Estimates for ideal, clean interfaces

- film of NiF<sub>2</sub>(100) on K<sub>2</sub>O(110): ML-estimated r²SCAN+rVV10 work of separation 1.3 J/m²